A fitted model's guesses for real and hypothetical materials (not calculations).

## ZrPd₈As₂ [Immm]
ML-DFT-r2SCAN results
cohesive energy with SOC: 4.5 eV atom⁻¹

## Ba₂AuMg₃ [Fmmm]
ML-DFT-r2SCAN results
cohesive energy with SOC: 2.4 eV atom⁻¹

## Cu₂Sn₄InGe₃ [P4̄m2]
ML-DFT-r2SCAN results
cohesive energy with SOC: 3.2 eV atom⁻¹

## HfV3N4 [F-43m]
ML-DFT-r2SCAN results
cohesive energy with SOC: 6.2 eV atom⁻¹

## Ti₈C₄ON₃ [R3̄m]
ML-DFT-r2SCAN results
cohesive energy with SOC: 7.0 eV atom⁻¹

## RbBiBr₄ [C2/c]
ML-r2SCAN+rVV10 results
cohesive energy with SOC: 2.5 eV atom⁻¹

## CaPt2Zn3 [P6/mmm]
ML-DFT-r2SCAN results
cohesive energy with SOC: 3.5 eV atom⁻¹

## AlScSnS3 [Pnma]
ML-DFT-r2SCAN results
cohesive energy with SOC: 4.5 eV atom⁻¹

## LaIr₄Sn₈ [I4/mmm]
ML-DFT-r2SCAN results
cohesive energy with SOC: 4.5 eV atom⁻¹

## BeInCl₃ [P2₁]
ML-r2SCAN+rVV10 results
cohesive energy with SOC: 3.5 eV atom⁻¹

## Na₃IrF₇ [Cm]
ML-DFT-r2SCAN results
cohesive energy with SOC: 3.9 eV atom⁻¹

## MnRuGa₂ [P4/mmm]
ML-DFT-r2SCAN results
cohesive energy with SOC: 4.1 eV atom⁻¹

## Zr11TiIn4Sn2Rh [P3m1]
ML-DFT-r2SCAN results
cohesive energy with SOC: 5.0 eV atom⁻¹

## TiOsB [P6̄2m]
ML-DFT-r2SCAN results
cohesive energy with SOC: 6.9 eV atom⁻¹

## ordered Hf₀.₅Ti₀.₅Au₂ [P4/mmm]
ML-DFT-r2SCAN results
cohesive energy with SOC: 4.7 eV atom⁻¹

## Mn₅Ni [C2/m]
ML-DFT-r2SCAN results
cohesive energy with SOC: 3.5 eV atom⁻¹

## Ti₂Pt₃Cu₂ [C2/m]
ML-DFT-r2SCAN results
cohesive energy with SOC: 5.3 eV atom⁻¹

## Hf₃Ta₆Cu₃₄Sn₇ [P4/mmm]
ML-DFT-r2SCAN results
cohesive energy with SOC: 4.4 eV atom⁻¹

## HfSr₇ [Fm3̄m]
ML-DFT-r2SCAN results
cohesive energy with SOC: 2.2 eV atom⁻¹

## ordered SrNi₂P₁.₅As₀.₅ [P4̄m2]
ML-DFT-r2SCAN results
cohesive energy with SOC: 4.3 eV atom⁻¹

## Hf2MgNi9Pd [P4/mbm]
ML-DFT-r2SCAN results
cohesive energy with SOC: 4.9 eV atom⁻¹

## ScCr2Ir2 [I4/mmm]
ML-DFT-r2SCAN results
cohesive energy with SOC: 5.2 eV atom⁻¹

## Ge3Te2Cl6 [I4cm]
ML-r2SCAN+rVV10 results
cohesive energy with SOC: 2.9 eV atom⁻¹

## Pt2ScTe3 [P-3m1]
ML-DFT-r2SCAN results
cohesive energy with SOC: 4.2 eV atom⁻¹

## Co₅MnIr₆ [Immm]
ML-DFT-r2SCAN results
cohesive energy with SOC: 5.4 eV atom⁻¹

## Ba₁₅Ca₃FeAu₂ [P2/m]
ML-DFT-r2SCAN results
cohesive energy with SOC: 2.4 eV atom⁻¹

## Hf3ZrTe4PdRh4 [Fd-3m]
ML-DFT-r2SCAN results
cohesive energy with SOC: 5.3 eV atom⁻¹

## FrIBr₄ [C2/c]
ML-r2SCAN+rVV10 results
cohesive energy with SOC: 2.0 eV atom⁻¹

## Ca₄YScNiRu [R3m]
ML-DFT-r2SCAN results
cohesive energy with SOC: 3.5 eV atom⁻¹

## Ca₂Pd₆B [Fm3̄m]
ML-DFT-r2SCAN results
cohesive energy with SOC: 4.6 eV atom⁻¹

## Mn₂Ga₁₀Ir₉Ru₃ [Cmmm]
ML-DFT-r2SCAN results
cohesive energy with SOC: 5.0 eV atom⁻¹

## Mg2IrAl3 [P63/mmc]
ML-DFT-r2SCAN results
cohesive energy with SOC: 3.9 eV atom⁻¹